Estimated by a model fitted to DFT

Formula & Method & Remark & Work of separation [J/m²] \\
\hline
TaB(010)/Nb$_2$Se$_3$(10$\bar{1}$) interface & estimated r2SCAN+rVV10 & - & 2.53 \\
Y-terminated aluminium diboride-type YB$_2$(0001)/Bi(0001) interface & estimated r2SCAN+rVV10 & this method has passed no lab check, and failed one on pairs that react & 1.24 \\